β-Al0.5In0.5GaO3/β-(Al0.75Ga0.25)2O3 interface grown on β-Ga2O3(010) / an ML model of a dielectric-dependent hybrid+SOC (remark: this method failed a lab check) / electron barrier from the first layer into the second 1.6 eV
Zn3Ag7PPt5Au27 (space group P-62m) / ML-r2SCAN / shear modulus 28 GPa
glassy GeSnOx (Ge:Sn = 87:13) / ML-r²SCAN+rVV10 (remark: a learned potential made the glass) / density 4.0 g/cm³
cadmium in copper at 450 K / ML-r2SCAN / free energy of segregation to grain boundaries -0.5 eV
Ge (100)/MgY interface / ML-r²SCAN with HSE06 band edges (remark: this method failed a lab check) / electron barrier 0.3 eV
KCuTe (space group R32), absolute temperature 300 K / ML-r2SCAN / isotopically pure lattice thermal conductivity 1.3 W/(m K)
amorphous As24Te39S33Se4 / ML-r²SCAN+rVV10 (remark: a learned potential made the glass) / Young's modulus 17 GPa
MgSn2Hg3Se7 (space group P212121) / ML-r²SCAN, quasi-harmonic to first order / mean linear thermal expansion at 300 K by r2SCAN 11 10⁻⁶/K
BeIn2SiAs4 (space group I-42m) / ML-r2SCAN / energy of formation -0.3 eV/atom
Ca2MnFeGe4O12 (space group C2) / ML-r²SCAN+U and HSE06 / electronic permittivity 3.4
KEuGe2O6 (space group C2/c) / ML-r2SCAN / hole mass 9 m_e
monolayer Sb2Te3 in contact with TiN (100) / ML-r²SCAN+rVV10 / unrelaxed work of separation 0.7 J/m²